Estimates, from a fitted model

For each compound: ML-estimated band gap [electronvolts]; ML-estimated linear thermal expansion coefficient [10⁻⁶ K⁻¹]; ML-estimated average volume per atom [Å³]; ML-estimated modulus of compression [GPa]; ML-estimated formation enthalpy [eV/atom]
Ba$_{2}$CdCoMoSe$_{7}$: 1.12, 13, 28, 36.3, -1.08
KLa0.5Pr0.5SnS4: 2.45, 17, 27, 28.2, -1.48
barium strontium silicide (Ba$_{0.78}$Sr$_{0.22}$Si$_{2}$) (Pnma): 1.30, 12, 28, 33.1, -0.47
strontium gallium mercury selenide (SrGa$_{2}$Hg$_{4}$Se$_{8}$) (F$\bar{4}$3m): 1.55, 10, 27, 40.3, -0.65
rubidium mercury iodide (Rb$_{4}$HgI$_{6}$): 3.20, 37, 45, 10.5, -1.34
As$_{0.89}$Ga$_{0.11}$In$_{0.9}$P$_{0.1}$: 0.60, 5.7, 27, 61, -0.31
Cs$_{6}$PS$_{5}$Cl: 3.16, 33, 37, 15.9, -1.42
potassium silver indium telluride (K$_{2}$AgInTe$_{3}$): 1.65, 25, 35, 18.6, -0.75